| crystal | space group | case | functional | remark | result |
|---|---|---|---|---|---|
| Bi2Sr4O | P4/nmm | missing Bi atom (v_Bi) | ML-r2SCAN with HSE06 band edges | further charges may be stable | ε(0/1+) − Ev 1.3 eV |
| Fe2Co10Ge3 | P63/mmc | (0001) surface | ML-r2SCAN meta-GGA | - | WF 4.6 eV |
| amorphous Si47Y41Ta12 oxide | - | - | an ML model of a learned potential | - | dens. 4.3 g/cm³ |
| Hf3Ca2O8 | R-3m | O vacancy diffusion, ion charge: -2, path: the easiest | ML-HSE06 on a learned potential's paths | - | migration barrier Em 1.0 eV |
| In0.4375Ga0.5625As/Al0.1875Ga0.8125As on AlAs0.375Sb0.625(001) | - | - | ML-HSE06 + spin-orbit coupling | this method failed a lab check | VBO (In0.4375Ga0.5625As − Al0.1875Ga0.8125As) 0.0 eV |
| NbLa3N | Pm-3m | - | ML-r2SCAN+rVV10 | - | plasma frequency 4.0 eV |
| Ba4B2ON4(010) slab | Cmce | from the bulk band edges | ML-r2SCAN meta-GGA | - | IP 2.9 eV |
| β-AlxIn1−xGaO3 (x = 0.75)–β-(AlxGa1−x)2O3 (x = 0.625) heterointerface, coherently strained to (010)-oriented β-Al0.25Ga1.75O3 | - | - | an ML model of a dielectric-dependent hybrid + spin-orbit coupling | this method failed a lab check | VBO (β-Al0.75In0.25GaO3 − β-Al1.25Ga0.75O3) 0.1 eV |
| SrHfO3–KTaxNb1−xO3 (x = 0.5) heterointerface, coherently strained to (001)-oriented Ba0.5Sr0.5HfO3 | - | - | an ML model of a dielectric-dependent hybrid + spin-orbit coupling | this method failed a lab check | CBO (KTa0.5Nb0.5O3 − SrHfO3) -2.7 eV |
| diamond(001) with a HfCo2 overlayer | - | - | ML-r2SCAN with HSE06 band edges | this method failed a lab check | electron barrier height 4.0 eV |
| tetragonal Ta2Ni(101) on top of tetragonal HfSiO4(110) | - | - | ML-r2SCAN+rVV10 with HSE06 band edges | this method failed a lab check | electron barrier height 2.1 eV |
| CdS–ZnSe1−xTex (x = 0.375) heterointerface, coherently strained to (110)-oriented InP | - | - | ML-HSE06 + spin-orbit coupling | this method failed a lab check | VBO (CdS − ZnSe0.625Te0.375) -1.0 eV |